Machine-learning estimates, not calculations

ML-predicted HSE06 run on anatase TiO2 (space group I41/amd), complex of Mn at a site normally held by Ti and N on the O sublattice at nearest-neighbour separation finished: reaction energy gain for Mn_Ti(+1) + N_O(+7) → Mn_Ti–N_O(+8) = -0.31 eV
ML-estimated HSE06 run on α-SnO (space group P4/nmm), Sc on Sn's site next to Sc on Sn's site finished: binding energy of the complex formed via Sc_Sn(+1) + Sc_Sn(+1) → Sc_Sn–Sc_Sn(+2) = -0.08 eV
ML-HSE06 run on crystalline InGaZnO4, with Ga and Zn ordered in rows, nearest-neighbor pair of Si on the In site and Na on the In site finished: binding energy (positive if they attract) (Fermi level at the valence band's top) = 0.62 eV
estimated HSE06 run on MgO (space group Fm-3m), single Te atom replacing O and Cl at a site normally held by O side by side finished: binding energy for Cl_O(+1) + Te_O(+1) → Cl_O–Te_O(+2) = 0.01 eV
ML-predicted HSE06 run on 4H-SiC, F substituting for C adjacent to the Mn_Si substitutional defect (remark: shallow levels aren't counted) finished: transition level above valence band (+2/0) = 1.51 eV
ML-HSE06 run on monoclinic ZrO2, 1NN complex of S on the O sublattice with Sr at a site normally held by Zr (remark: shallow levels aren't counted) finished: distance of the +4/+2 level below the conduction band = 3.69 eV
estimated HSE06 run on cuprite Cu2O, nearest-neighbor pair of a Li atom at an interstitial site and interstitial C finished: energy gain upon C_i(-1) + Li_i(+1) → C_i–Li_i(0) = 1.29 eV
surrogate HSE06 run on wurtzite ZnO, Ag-on-Zn substitution and I on the O sublattice side by side (remark: shallow levels aren't counted) finished: energy of the +2/+1 transition above the valence band top = 0.26 eV